Estimates, from a fitted model

Columns: ML-estimated formation enthalpy [eV/atom]; ML-estimated Debye characteristic temperature [K]
Zn₂P₆ (P2₁/c, no. 14): -0.26 390
K₂NaNdCl₆: -2.41 210
Mo₂Pt: -0.19 370
Ta₃PdN: -0.71 290
YTaGe₂S₈: -1.02 270
Ge₂Sb: 0.00 260
Ru₄Sm₅: -0.29 200
YbLu₃H₃VO₇: -2.81 370
LiCdN: -0.21 430
Ca₅TiAl₂P₂N₁₀: -1.41 630
Ru₁.₆Bi₁.₉₂Ir₀.₄O₆.₈₈: -1.20 340
BiSCl₀.₈I₀.₂: -0.64 160
MnIr₇: -0.09 400
Sn₅Au₂: -0.13 160
Mg₂Ga₂Cl₇: -1.76 210
NaGaH₂CO₅: -1.71 440
Cs₂Zn₂O₃: -1.63 230
Ba6Gd2Pb3O15: -2.57 290
CrInPd2: -0.43 230
H₉W₄N₁₁: -0.12 290
TmPS₄ (I4₁/amd, no. 141): -1.18 270
BaMoPtO₆: -1.92 290
ScV₁₂: -0.03 370
Cl₅Sn: -0.96 140